Rough figures, taken from calculations and perturbed at random.

The value we adopt for the approximate r²SCAN+rVV10 with HSE06 band edges conduction band offset ΔE_c (positive if lower in Sr₂In₂O₅) of CdZnTe₂(112) [zincblende (110)] deposited on Sr₂In₂O₅(100) is 0.73 eV.
Approximate HSE06 + SOC conduction band offset ΔE_c (positive if lower in Al₀.₈₇₅Ga₀.₁₂₅As₀.₆₂₅P₀.₃₇₅) for the Al₀.₈₇₅Ga₀.₁₂₅As₀.₆₂₅P₀.₃₇₅/AlAsP (P fraction 0.375) heterojunction, coherently strained to (001)-oriented GaAs: about -0.06 eV.
In this work, the segregation energy relative to bulk silicon for Zn incorporated on Ge or Si sites at the boundary between the Ge layer and the underlying Si(110) (1.59 × 10¹⁴ atoms per square centimeter) at the approximate r²SCAN level is -0.9 eV.
If approximate HSE is used for In₀.₅Ga₀.₅P on GaAs(001) with Cl incorporated interstitially at the interface (1.56 × 10¹⁴ atoms per square centimeter), the resulting energy of an interstitial in bulk In₀.₅Ga₀.₅P relative to the main interface site is about -0.1 eV.
Approximate r²SCAN ΔE_seg per defect for the Σ3 twist (110) molybdenum grain boundary with S substituting for Mo at the site of small atomic volume: -0.70 eV.
[approximate HSE] The migration energy barrier along the [0 0 1] direction for migration of the sodium interstitial in rutile TiO₂ (+1 charge state) is 0.04 eV.
Here the segregation energy relative to bulk germanium for substitutional P on Ge or Si sites at the Si₀.₅Ge₀.₅/Ge(001) interface (1.55 × 10¹⁴ atoms per square centimeter) (remark: the alloy is an ordered stand-in) is given by approximate HSE as about -0.2 eV.
For AlSb/InAs0.6875Sb0.3125 on GaSb(110) (remark: a layer has next to no gap), the approximate HSE06 + SOC conduction band offset ΔE_c (positive if lower in AlSb) is about -1.25 eV.
Method: approximate HSE; property: complex binding energy (neutral pair from neutral constituents, isolated defects minus complex); structure: Ga on Sn's site next to N on O's site in α-SnO (P4/nmm); value: 0.64 eV.
The entry for the complex formed by a tin dopant on a hafnium site and a nitrogen dopant on an oxygen site in monoclinic HfO₂ (P2₁/c) records the approximate HSE (4+/2+) CTL above the VBM as 0.63 eV.
Within the approximate HSE06 + SOC approximation, the impurity segregation energy from the bulk for Sn substituting for Si on the film side of the interface between Si and amorphous Ti₀.₃₃Si₀.₆₇ (sample 3, site 1, 4-fold coordinated by Si) takes the value -0.32 eV.
With exchange and correlation described by approximate r²SCAN, the ΔE_seg per defect for a (20-21) grain boundary in Ru with S in hole 1 and O in hole 2 is about -1.5 eV.
